Q: What does ML-DFT-r2SCAN give for Zr4B2PdRu5 (P321)?
A: The bulk over shear modulus is 2.20.

Q: What does ML-DFT-r2SCAN give for Sc2Pt2Mg3Si (Cm, No. 8)?
A: The bulk over shear modulus is 2.57.

Q: What does ML-DFT-r2SCAN give for Fe3Re4Ga (P4/mmm, No. 123)?
A: The bulk over shear modulus is 2.42.

Task: estimate the ML-r²SCAN+rVV10 result for Sb5Se8 (F-43m, No. 216).
Answer: bulk over shear modulus 6.26

Q: What does ML-DFT-r2SCAN give for TaInMn6 (Cmmm, No. 65)?
A: The bulk over shear modulus is 1.57.

Task: estimate the ML-DFT-r2SCAN result for Sc4AlPt3 (Pmmm, No. 47).
Answer: bulk over shear modulus 2.92

Task: estimate the ML-DFT-r2SCAN result for Nd2Zn3As4Pt (P-1, No. 2).
Answer: bulk over shear modulus 2.34

Task: estimate the ML-DFT-r2SCAN result for Sr2BaPtSn4 (Amm2, No. 38).
Answer: bulk over shear modulus 1.89

Q: What does ML-DFT-r2SCAN give for Ca8Y12Al2Ga3Ge15 (P2)?
A: The bulk over shear modulus is 1.44.

Task: estimate the ML-DFT-r2SCAN result for MgRh6Mo3Sb (P-6m2, No. 187).
Answer: bulk over shear modulus 2.47

Q: What does ML-r²SCAN+rVV10 give for BaAl2Se2S2 (P2/m, No. 10)?
A: The bulk over shear modulus is 1.92.

Task: estimate the ML-DFT-r2SCAN result for Sr5Ni2Sb (I4/mcm, No. 140).
Answer: bulk over shear modulus 1.85